Approximate values from a learned model for possibly hypothetical materials:

ML-DFT-r2SCAN run on Tl₃Cu on a-HfO₂, with 7 O/nm² at the interface (remark: a learned potential made the glass) finished: unrelaxed interfacial separation energy per unit area = 2.44 J/m^2
ML-DFT-r2SCAN run on AuCr on a-SiO₂ (remark: a learned potential made the glass) finished: unrelaxed interfacial separation energy per unit area = 0.29 J/m^2
ML-DFT-r2SCAN run on crystalline Hf₃AlN₄ on a-SiO₂ (remark: a learned potential made the glass) finished: unrelaxed interfacial separation energy per unit area = 1.02 J/m^2
ML-DFT-r2SCAN run on crystalline WZr on amorphous Al2O3 (remark: a learned potential made the glass) finished: unrelaxed interfacial separation energy per unit area = 3.75 J/m^2
ML-DFT-r2SCAN run on crystalline Ti3ZrC4 on amorphous HfO2 with 7 O/nm² between them (remark: a learned potential made the glass) finished: unrelaxed interfacial separation energy per unit area = 3.16 J/m^2
ML-DFT-r2SCAN run on crystalline TaAlC2 on amorphous SiO2 (remark: a learned potential made the glass) finished: unrelaxed interfacial separation energy per unit area = 1.11 J/m^2
ML-DFT-r2SCAN run on crystalline Ag3Tl on amorphous ZrO2 (remark: a learned potential made the glass) finished: unrelaxed interfacial separation energy per unit area = 0.33 J/m^2
ML-DFT-r2SCAN run on crystalline W3ScY4 on amorphous ZrO2 (remark: a learned potential made the glass) finished: unrelaxed interfacial separation energy per unit area = 4.49 J/m^2